ML estimates for materials that may not exist

Compound  Space group  Functional  Bare plasma frequency ωpl [eV]
FeMn₃B₄  Pm  ML-DFT-r2SCAN  3.04